Estimates for ideal, clean interfaces

film of C15 NdPt2(110) on hexagonal LaGa2(0001)
functional: ML-r2SCAN+rVV10
ideal work of separation (W_sep): 3.08 J/m²

P63/mmc Nb2AlC(10-10) on R-3m Bi(01-12)
functional: ML-r2SCAN+rVV10
ideal work of separation (W_sep): 1.6 J/m²